| Crystal | Space group | System | Functional | Remark | Result |
|---|---|---|---|---|---|
| PtGeTe | P213 | (201) surface | ML-r²SCAN+rVV10 | - | work function 4.8 eV |
| rhenium (10-10)/1L phosphorene contact | - | - | ML-r²SCAN+rVV10 | - | ideal work of separation (unrelaxed) 4.8 J/m^2 |
| hexagonal tantalum diboride (0001)/cubic magnesium sulfide (100) | - | - | ML-r²SCAN+rVV10 with HSE06 band edges | this method failed a lab check | electron Schottky barrier 0.3 eV |
| ScGaN2 | P63mc | - | ML-r²SCAN | - | E_f -1.3 eV per atom |
| CaSc2TiO6 | R3 | Zr_{Sc} defect | ML-r²SCAN with HSE06 band edges | further charges may be stable | (+1/0) charge transition level above the VBM 4.1 eV |
| BaTi2SnS6 | Pmn2_1 | - | ML-HSEsol | - | optical permittivity ε_opt 10 |
| Pd2TiGe | Im-3m | neutral V_{Ti} defect, Ti-rich conditions | ML-r²SCAN | - | ΔE_f 0.9 eV |
| tetragonal Si3Ge (110) [diamond structure (100)]/trigonal tin diselenide (0001) stack | - | - | ML-r²SCAN+rVV10 with HSE06 band edges | - | hole barrier from Si3Ge into SnSe2 0.5 eV |
| Y3NiN2In3 | P-62m | - | ML-r²SCAN | - | predicted band gap 0.0 eV |
| 4H-SiC–P0.7Zn0.3O2.05 interface | - | - | ML-r²SCAN with hybrid band edges | a learned potential made the glass; this method failed a lab check | conduction-edge offset (P0.7Zn0.3O2.05 relative to 4H-SiC) 3.4 eV |
| Ti3Pd4Al2 | C2/m | migration of the Pd interstitial, path: the easiest | ML-r²SCAN on a learned potential's paths | - | activation energy for migration 0.4 eV |
| Al2O3-SiO2-MgO glass (38.5 mol% SiO2 and 13.3 mol% MgO, balance Al2O3) | - | - | ML-r²SCAN+rVV10 | a learned potential made the glass | elastic modulus (E) 123 GPa |
| arsenic (01-12)/1L platinum diselenide contact | - | - | ML-r²SCAN+rVV10 | - | ideal work of separation (unrelaxed) 0.4 J/m^2 |
| orthorhombic ditungsten carbide (010)/tetragonal BaCu2O2 (112) | - | - | ML-r²SCAN+rVV10 with HSE06 band edges | this method failed a lab check | electron Schottky barrier 0.8 eV |
| BePd on 3C-SiC(110) | - | - | ML-r²SCAN | - | interfacial energy per unit area (γ_int) 2.0 J/m^2 |
| amorphous Fe53Al47 oxide | - | - | ML-r²SCAN+rVV10 | a learned potential made the glass | elastic modulus (E) 127 GPa |
| Zr5Sn3 | Pnma | - | ML-r²SCAN | - | plasma frequency ω_p 2.0 eV |
| ZnO-WO3-GeO2-In2O3 glass (29.2 mol% WO3, 28.1 mol% GeO2 and 4.2 mol% In2O3, balance ZnO) | - | - | ML-r²SCAN+rVV10 | a learned potential made the glass | elastic modulus (E) 59 GPa |
| Li2GeIrO6 | Pnn2 | - | ML-HSE06 | - | optical permittivity ε_opt 6.6 |
| TaVRuGa | F-43m | - | ML-r²SCAN | - | E_f -0.4 eV per atom |
| Al2O3/B2O3-doped HfO2 glass (9.1 mol% Al2O3 and 4.5 mol% B2O3) | - | - | ML-r²SCAN | a learned potential made the glass | dielectric constant κ (static) 16 |
| Ca5Au3/c-BN (001) contact | - | - | ML-r²SCAN | - | interfacial energy per unit area (γ_int) 3.3 J/m^2 |
| (001)-oriented HoAlO3 surface | P2_1 | - | ML-r²SCAN | 4f levels left out | ionisation energy 6.2 eV |
| Li10ZnP4 | P-43m | P vacancy | ML-r²SCAN+rVV10 with HSE06 band edges | further charges may be stable | (+1/0) charge transition level above the VBM 1.8 eV |
| La8Mn3Rh4 | P-3 | - | ML-r²SCAN | - | plasma frequency ω_p 1.7 eV |
| 4H-SiC–Zn0.8Ge0.2O1.2 interface | - | - | ML-r²SCAN with hybrid band edges | a learned potential made the glass; this method failed a lab check | conduction-edge offset (Zn0.8Ge0.2O1.2 relative to 4H-SiC) -1.4 eV |
| K2Y | Pmmm | - | ML-r²SCAN+rVV10 | - | predicted band gap 0.0 eV |
| Li2Sb4O11 | R-3c | - | ML-r²SCAN | - | total (electronic + ionic) dielectric constant 12 |
| (10-10)-oriented ErZn5 surface | P6_3/mmc | - | ML-LDA | - | work function 4.2 eV |
| NaP3 | C222_1 | - | ML-HSE06 | - | predicted band gap 2.1 eV |
| monoclinic hafnium oxide (10-1)/trigonal SrZn2P2 (0001) interface | - | - | ML-r²SCAN+rVV10 | this method failed a lab check | ideal work of separation 1.1 J/m^2 |
| cubic silicon (100)/hexagonal boron nitride (0001) interface | - | - | ML-r²SCAN+rVV10 | this method failed a lab check | ideal work of separation 0.3 J/m^2 |